Surrogate-model predictions for materials that may not exist.

ML-r²SCAN run on Bi3Sr4(321) slab [I-43d, cubic] finished: adsorption energy of H by r2SCAN = 0.03 eV
an ML model of the study of adsorption in HSE06+D4 (starting from r2SCAN's structures) run on AsLaPd(10-11) slab [P63/mmc, hexagonal] finished: adsorption energy of O by HSE06+D4 = -1.71 eV
ML-RPBE run on NbRhPt6 [Fm-3m], (111) surface finished: adsorption energy of H by RPBE = -0.42 eV
an ML model of the study of adsorption in HSE06 (starting from r2SCAN's structures) run on CsP3Th2(01-11) slab [P-3m1, trigonal] finished: adsorption energy of H by HSE06 = 0.14 eV
ML-RPBE run on BaGe5Se(001) slab [P4/mmm, tetragonal] finished: adsorption energy of C by RPBE = 4.39 eV
ML-r²SCAN run on Y2MnIr4Ga3 [P2221], (210) surface finished: adsorption energy of H by r2SCAN = -0.86 eV
ML-r²SCAN run on Bi2S7Ti2(110) slab [Fd-3m, cubic] finished: adsorption energy of H by r2SCAN = -0.30 eV
ML-RPBE run on Ba2InBiP [P21/m], (100) surface finished: adsorption energy of N by RPBE = 0.46 eV
an ML model of the study of adsorption in HSE06 (starting from r2SCAN's structures) run on NiSiTa(001) slab [Pnma, orthorhombic] finished: adsorption energy of H by HSE06 = -1.10 eV
ML-r²SCAN run on GdPtAu [Pmma], (311) surface finished: adsorption energy of OH by r2SCAN = -1.53 eV
ML-RPBE run on NpAl2 [P6/mmm], (10-11) surface finished: adsorption energy of OH by RPBE = -1.25 eV
an ML model of the study of adsorption in HSE06 (starting from r2SCAN's structures) run on AsMo2(100) slab [P21/m, monoclinic] finished: adsorption energy of OH by HSE06 = -0.68 eV
an ML model of the study of adsorption in HSE06 (starting from r2SCAN+rVV10's structures) run on HfPSc2(001) slab [P4/nmm, tetragonal] finished: adsorption energy of S by HSE06 = -2.65 eV
ML-RPBE run on B2Ga3HfLu3O14(10-1) slab [P-1, triclinic] finished: adsorption energy of H by RPBE = 0.67 eV
an ML model of the study of adsorption in HSE06 (starting from r2SCAN's structures) run on In2W3N4 [R-3m], (0001) surface finished: adsorption energy of H by HSE06 = 0.09 eV
ML-r²SCAN run on MnMoNb4(110) slab [Cmmm, orthorhombic] finished: adsorption energy of N by r2SCAN = -2.58 eV
ML-RPBE run on B4Hf(310) slab [P4/mbm, tetragonal] finished: adsorption energy of H by RPBE = -0.87 eV
an ML model of the study of adsorption in HSE06+D4 (starting from r2SCAN's structures) run on Cu4Ge8La(100) slab [I4/mmm, tetragonal] finished: adsorption energy of OH by HSE06+D4 = -0.62 eV
ML-r²SCAN run on Mg2Ti2O3 [C2/m], (31-1) surface finished: adsorption energy of F by r2SCAN = -2.62 eV
ML-RPBE run on FeRh5(131) slab [Cmmm, orthorhombic] finished: adsorption energy of O by RPBE = 0.36 eV
ML-r²SCAN run on B6Bi3Cu20(110) slab [Fm-3m, cubic] finished: adsorption energy of H by r2SCAN = -0.50 eV
ML-r²SCAN run on Fe4Mg3Zn(012) slab [Pmmm, orthorhombic] finished: adsorption energy of Cl by r2SCAN = -2.21 eV
ML-r²SCAN run on Bi3Co2Mn(001) slab [Cmmm, orthorhombic] finished: adsorption energy of NH3 by r2SCAN = -0.63 eV
ML-RPBE run on IrTe4Ti4(110) slab [I4/m, tetragonal] finished: adsorption energy of H by RPBE = 0.06 eV